Surrogate-model predictions for materials that may not exist.

According to ML-r2SCAN+rVV10, the (1-20) surface of SrLa5W2O12F5 in P-1 has a surface energy of 0.86 J/m2.